ML-DFT (r2SCAN) gives the Tl$_5$CdY$_6$(132) surface (space group No. 65) a WF of 3.7 eV.
ML-r²SCAN+rVV10 predicts that CdLiRbS$_2$ (space group No. 119) has a G of 17 GPa.
ML-DFT (r2SCAN) predicts that the Ce$_2$PH$_4$(10$\bar{1}$7) surface (space group No. 166) has a WF of 2.9 eV.
ML-HSE06+SOC predicts that an Al$_x$Ga$_{1-x}$As (x = 0.4375)/In$_x$Al$_{1-x}$P (x = 0.3125) heterostructure, strained to Al$_{0.75}$Ga$_{0.25}$As (001) (remark: this method failed a lab check) has a ΔE$_v$ (first layer relative to the second layer) of 0.6 eV.
ML-DFT (r2SCAN) gives largely disordered Ta3Co on amorphous ZrO2 with 7 O/nm² between them (remark: a learned potential made the glass) an unrelaxed interfacial separation energy per unit area of 3.2 J m-2.
ML-r²SCAN+rVV10 with HSE06 band edges predicts that Na(110) on a rock salt-structured BaO(001) substrate has an n-type Schottky barrier height of 0.7 eV.
ML-DFT (r2SCAN) gives PtIr$_3$Ta$_2$Ge$_4$ (space group No. 115) a Drude plasma frequency of 3.2 eV.
ML-r²SCAN with HSE06 band edges predicts that Fe on AlP(001) (remark: this method failed a lab check) has an n-type Schottky barrier height of 0.7 eV.
ML-r²SCAN+U gives CrMg$_2$O$_4$ (space group No. 15) a G of 77 GPa.
ML-DFT (r2SCAN) predicts that ScSe on CdTe(110) has an interfacial energy of -0.1 J m-2.
ML-DFT (r2SCAN) predicts that Zn$_2$Sc$_3$MgB$_3$Te$_{12}$ (space group No. 14) (remark: without LO-TO splitting) has a top zone-centre optical mode of 620 cm⁻¹.
ML-DFT (r2SCAN) gives Sn$_4$Pt$_4$Ca$_3$ (space group No. 71) a Drude plasma frequency of 4.0 eV.
ML-r²SCAN with HSE06's shift predicts that amorphous B34Ge34Si23P9 oxide (remark: a learned potential made the glass; this method failed a lab check) has an estimated Tauc gap of 5.9 eV.
ML-r²SCAN+rVV10 predicts that Zr(0001)/1L-WSe$_2$ has an unrelaxed separation energy per unit area of 1.8 J m-2.
ML-r²SCAN+rVV10 with HSE06 band edges gives C2/c Ba2ZnO3(001) on P-4m2 AlGaAs2(001) [zincblende (100)] a ΔE$_v$ (film relative to the substrate) of -2.4 eV.
ML-DFT (r2SCAN) gives CaSc2GaCo11Au5 (space group Immm) a Drude plasma frequency of 3.4 eV.
ML-DFT (r2SCAN) predicts that Ag2HgGeTe2S2 (space group Pmn21) has a r2SCAN high-frequency relative permittivity of 10.
ML-r²SCAN+rVV10 with HSE06 band edges predicts that F-43m CdTe(110) on F-43m ZnSe(110) has a ΔE$_v$ (film relative to the substrate) of 0.5 eV.
ML-r²SCAN+U gives V$_2$HfO$_5$ (space group No. 15) a bulk modulus K of 199 GPa.
ML-DFT (r2SCAN) gives a dilute solid solution of scandium in face-centered cubic Rh an impurity solution energy relative to its pure element of -2.4 eV.
ML-r²SCAN+rVV10 with HSE06 band edges gives a face-centered cubic Pt(111) contact to zircon-type NbBO$_4$(110) (remark: this method failed a lab check) an n-type Schottky barrier height of 0.8 eV.
ML-r²SCAN+rVV10 predicts that Pb(111) on NaTaO3(120) (orthorhombic perovskite structure) (remark: this method failed a lab check) has a separation work of 0.3 J m-2.
ML-r²SCAN+rVV10 predicts that amorphous Te$_{0.53}$Nb$_{0.47}$O$_x$ (remark: a learned potential made the glass) has a Young modulus of 57 GPa.
ML-r²SCAN+rVV10 gives SnLiCsS$_2$ (space group No. 12) an electron effective mass of 0.5 m₀.
ML-r²SCAN+rVV10 predicts that Zn$_{23}$Rh$_6$ (space group No. 216) has a G of 53 GPa.
ML-hybrid DFT (HSE06) gives an Al$_{Se}$ center in AlSc$_3$As$_6$Se$_6$S$_9$ (space group No. 14) (remark: further charges may be stable) a (+/0) thermodynamic transition level above the valence band edge of 1.0 eV.
ML-r²SCAN+rVV10 predicts that Zn3WO6 (space group Pbam) has an estimated electronic band gap of 2.6 eV.
ML-r²SCAN+rVV10 gives the Ga$_3$VO$_7$(010) surface (space group No. 2) a surface energy of 0.9 J m-2.
ML-DFT (r2SCAN) predicts that Au$_4$AgFe$_3$ (space group No. 139) has an E$_f$ of 0.1 eV atom⁻¹.
ML-HSE06 on a learned potential's paths predicts that Be migration by the vacancy mechanism in ZnBeS2 (space group Pmc21) (charge: 2, path: the easiest) has a barrier height for migration of 1.4 eV.
ML-DFT (r2SCAN) gives Ni$_5$Cr$_3$ (space group No. 38) an estimated electronic band gap of 0.0 eV.
ML-HSE06+SOC gives an InSb/AlAs heterostructure, strained to InSb (110) (remark: this method failed a lab check) a ΔE$_v$ (first layer relative to the second layer) of 0.5 eV.